Properties predicted by machine learning for real and hypothetical materials (not calculations)

Crystal	Space group	Case	Theory	Remark	Result
bilayer of VCl2	-	-	ML-r2SCAN+rVV10	this method failed a lab check	interlayer separation energy 0.203 J m-2
ML WS2 contacted by Y (0001)	-	-	ML-r2SCAN+rVV10 with HSE06 band edges	this method failed a lab check	n-type Schottky barrier height 0.57 eV
Lu2Cu2Ag	P4/mbm	neutral vacant lutetium site, Lu-rich regime	ML-r2SCAN meta-GGA	-	E_form 2.63 eV
Ba16TiSn7O32	C2/m	vacant titanium site	ML-r2SCAN with HSE06 band edges	further charges may be stable	ε(0/-1) − E_v 1.45 eV
amorphous Se-Bi-As (28 at.% Bi and 25 at.% As, balance Se)	-	-	ML-r2SCAN+D3	a learned potential made the glass	predicted E_g excluding tail states 1.47 eV
Sr8Cu4Bi7Te5	C2	-	ML-r2SCAN+rVV10	-	plasma frequency 2.56 eV
Nb4N5 on CdZnTe2(001)	-	-	ML-r2SCAN with HSE06 band edges	this method failed a lab check	n-type Schottky barrier height 0.77 eV
Ba2VS3F2	Pnma	-	ML-HSE06 hybrid DFT	-	predicted energy gap 2.30 eV
InAlAs2–amorphous Ti0.9Sc0.1O1.95 interface	-	-	ML-r2SCAN with hybrid band edges	a learned potential made the glass; this method failed a lab check	electron barrier height 0.45 eV
Ta2ScC	P63/mmc	neutral C vacancy, C-rich	ML-r2SCAN meta-GGA	-	E_form 2.96 eV
Ba3Sc6TeSe11	Cmc21	-	ML-HSE06 hybrid DFT	-	predicted energy gap 1.63 eV
Pd5Al6(001)	Immm	-	ML-r2SCAN meta-GGA	-	surface energy σ 1.37 J m-2
MnFe3Ge4	R3	-	ML-r2SCAN meta-GGA	-	bulk modulus 105 GPa
Mn13Si2	P-1	-	ML-r2SCAN+rVV10	-	ΔE_f -0.09 eV/atom
BaZn2Pt2	I4/mmm	(103) surface	ML-r2SCAN meta-GGA	-	CO adsorption energy (r2SCAN) -1.28 eV
Rb7K2Pt2C4I5	C2/m	-	ML-r2SCAN+rVV10	-	predicted energy gap 1.17 eV